| crystal | functional | interfacial energy γ [J m-2] |
|---|---|---|
| film of Ag3Sn on InAs(110) | ML-r2SCAN | 0.6 |
| film of Ta2AlC on In2AsP(001) | ML-r2SCAN | 0.4 |
| film of HfZn2 on CdS(10-10) | ML-r2SCAN | -0.2 |
| film of ScNiGa2 on InAlAs2(110) | ML-r2SCAN | 0.5 |
| FeB4 on InP(110) | ML-r2SCAN | 1.7 |
| film of VB2 on InAlAs2(110) | ML-r2SCAN | 1.7 |
| film of LaGa2 on InAlP2(110) | ML-r2SCAN | 0.0 |
| Sb on InAlP2(001) | ML-r2SCAN | 0.6 |
| film of Ti3Pt5 on GaP(100) | ML-r2SCAN | 0.9 |
| film of MoNi4 on AlAs(001) | ML-r2SCAN | 0.9 |
| CuGa2 on AlAs(110) | ML-r2SCAN | 0.8 |
| film of VRh3 on N-terminated diamond(100) | ML-r2SCAN | 3.4 |
| film of LaSi on AlSb(001) | ML-r2SCAN | -0.2 |
| Pd2B on β-Ga2O3(-201) | ML-r2SCAN | 0.9 |
| NbB2 on Si(110) | ML-r2SCAN | 1.2 |
| Ru2P on GaAs(110) | ML-r2SCAN | 0.9 |